Output of a DFT surrogate for possibly hypothetical materials

Crystal  Symmetry  Method  Remark  Result
crystalline Pt3Zn on amorphous ZrO2 with 4.5 O/nm² between them  -  ML-r2SCAN  a learned potential made the glass  W$_{sep}$ (unrelaxed) 2.39 J/m2
monolayer PtS$_2$ in contact with Rh (100)  -  ML-r2SCAN+rVV10  -  W$_{ad}$ (unrelaxed) 2.17 J/m2
CrO$_3$(101) surface  I$\bar{4}$2d  ML-r2SCAN  -  IP 8.83 eV
Y$_{12}$Zn$_5$Si(10$\bar{1}$1) surface  P$\bar{6}$2m  an ML model of the study of adsorption in HSE06 (starting from r2SCAN+rVV10's structures)  -  hydrogen adsorption energy calculated with the HSE06 hybrid functional -1.22 eV
a-SiN$_{0.724}$ (ρ = 2.836 g/cm³)  -  ML-r2SCAN+rVV10  a learned potential made the glass  Young's modulus E 205 GPa
Li$_4$SrNb$_5$O$_{15}$(201) surface  C2/m  ML-r2SCAN  -  work function 3.13 eV
CuAu(101) on Ti2N(111) (anti-rutile structure)  -  ML-r2SCAN+rVV10  this method failed a lab check  interfacial cleavage energy 2.70 J/m2
Ba2Nb3Mo3O12  Cm  ML-r2SCAN  -  plasma frequency 1.58 eV